Wherever a method is named below, the value is a machine-learned estimate of what it would give, not a calculation or measurement. Some random noise has been added.

In the case of the SC2V cluster in diamond-cubic Ge (Fd-3m, no. 227), the total binding energy (neutral cluster relative to all its separate neutral parts, positive if bound) from estimated HSE06 is about 2.8 eV.
Estimated interfacial segregation energy for NiGa on Si(111) with a substitutional tin atom at the interface (remark: an idealized interface) (estimated r2SCAN): -0.3 eV.
The segregation energy (final minus initial energy as the dopant leaves the semiconductor interior for the best interface site) obtained with estimated r2SCAN for interstitial titanium sitting between the IrSi film and the SiGe(110) surface (remark: an idealized interface) is about -2.2 eV.
The binding energy (positive if they attract) (between neutral defects) obtained with estimated HSE06 for a Li interstitial next to Sr substituting for In (Li_i–Sr_In) in bixbyite indium sesquioxide (#206) is about 2.93 eV.
Modelling the Ag(111)/LaScO3(001) (orthorhombic perovskite type) interface with a sheet density of 5.7e14 manganese atoms per cm² (remark: not checked against measurements) with estimated r2SCAN, one finds that the relaxed work of separation is about 1.2 J/m2.
System: the CuAu(101)/NaF(001) (rock salt type) interface with chlorine at a dose of 6.4e14 cm^-2 (remark: not checked against measurements); functional: estimated r2SCAN; relaxed film-substrate work of separation: 0.1 J/m2.
The value we adopt for the estimated r2SCAN interfacial work of separation (both surfaces relaxed, impurity retained by the one that binds it more strongly) of the Cu(111)/MoB2(10-14) (rhombohedral MoB2 type) interface after the addition of sulfur at an areal density of 11.4 nm^-2 (remark: not checked against measurements) is about 0.5 J/m2.
If you need the relaxed separation energy per unit area for the TiN(001)/La-ended La2SiO5(010) (X1 oxyorthosilicate type) junction incorporating fluorine impurities at 8.1e14 cm⁻² (remark: this method failed a lab check: a work of adhesion's change between two substrates), estimated r2SCAN+rVV10 gives 1.8 J/m2.
If you need the interstitial trapping energy (energy before capture minus energy after, neutral charge states throughout) for an interstitial zinc atom attached to the dopant-decorated vacancy Be2V in diamond-cubic Ge (Fd-3m), estimated HSE06 gives about 3.2 eV.
When substitutional boron at the ZrSi2/SiGe(110) interface (remark: an idealized interface) is treated with estimated r2SCAN, the segregation energy (negative when the best interface site is more stable than a site inside the semiconductor) is -1.2 eV.
Result for Pt(001) on KCl(110) (rock salt type) with phosphorus at a dose of 2.9e14 cm^-2 where the two meet (remark: this method failed a lab check: a work of adhesion's change between two substrates), estimated r2SCAN+rVV10 level, relaxed work of adhesion: 0.5 J/m2.
If you need the binding energy (positive if they attract) (between neutral defects) for the P-Nb pair (P_Ge–Nb_Si) in zinc blende Si0.5Ge0.5 (chemically ordered alloy), estimated HSE06 gives about 1.10 eV.
Density functional theory with estimated r2SCAN puts the minimum segregation energy (interface minus semiconductor interior, at the most favourable site) for a substitutional magnesium atom at the RhIn/Si(001) interface (remark: an idealized interface) at -3.9 eV.
The short answer is that the estimated HSE06 sequential binding energy (energy with which the preformed neutral cluster holds one further neutral interstitial) for one niobium atom in an interstitial position bound to a vacancy whose nearest neighbours include two Sb in diamond cubic elemental silicon (Fd3̄m) is 2.2 eV.
